Estimated by a model fitted to DFT

- 4H-SiC, As<sub>C</sub>-O<sub>i</sub> pair: estimated HSE06 hybrid DFT E<sub>b</sub> (neutral defects, positive = bound) -0.02 eV
- α-quartz SiO<sub>2</sub>, N<sub>O</sub>-V<sub>Si</sub> pair: ML-predicted HSE06 hybrid DFT E<sub>b</sub> (neutral defects, positive = bound) 3.3 eV
- monoclinic HfO<sub>2</sub> (space group P2<sub>1</sub>/c, no. 14), N<sub>O</sub>-V<sub>O</sub> pair: ML-estimated HSE06 hybrid DFT E<sub>b</sub> (N<sub>O</sub>[2+] + V<sub>O</sub>[2+] ⇌ (N<sub>O</sub>–V<sub>O</sub>)[4+], positive = bound) -0.38 eV
- wurtzite AlN (space group P6<sub>3</sub>mc, no. 186), Sn<sub>Al</sub>-Co<sub>i</sub> pair: ML-predicted HSE06 hybrid DFT E<sub>b</sub> (Sn<sub>Al</sub>[1+] + Co<sub>i</sub>[2+] ⇌ (Sn<sub>Al</sub>–Co<sub>i</sub>)[3+], positive = bound) -1.32 eV
- theta-Al<sub>2</sub>O<sub>3</sub> (space group C2/m, no. 12), Nb<sub>Al</sub>-Nb<sub>Al</sub> pair: surrogate HSE06 hybrid DFT E<sub>b</sub> (E<sub>F</sub> at midgap, positive = bound) -0.03 eV
- Si-I, Co<sub>i</sub>-Fe<sub>i</sub> pair: ML-estimated HSE06 hybrid DFT E<sub>b</sub> (Co<sub>i</sub>[0] + Fe<sub>i</sub>[0] ⇌ (Co<sub>i</sub>–Fe<sub>i</sub>)[0], positive = bound) 0.34 eV
- hafnium zirconium oxide HfZrO<sub>4</sub> (space group Pc, no. 7), Mg<sub>Hf</sub>-N<sub>i</sub> pair, atomically ordered alloy: surrogate HSE06 hybrid DFT E<sub>b</sub> (Mg<sub>Hf</sub>[2-] + N<sub>i</sub>[3+] ⇌ (Mg<sub>Hf</sub>–N<sub>i</sub>)[1+], positive = bound) 2.39 eV
- beta-Ga<sub>2</sub>O<sub>3</sub> (space group C2/m, no. 12), Sn<sub>Ga</sub>-Te<sub>O</sub> pair: ML-estimated HSE06 hybrid DFT E<sub>b</sub> (E<sub>F</sub> at midgap, positive = bound) -0.12 eV
- wurtzite GaN (space group P63mc), Nb on Ga's site next to interstitial Ga: surrogate HSE06 hybrid DFT E<sub>b</sub> (Nb<sub>Ga</sub>[2+] + Ga<sub>i</sub>[1+] ⇌ (Nb<sub>Ga</sub>–Ga<sub>i</sub>)[3+], positive = bound) 0.48 eV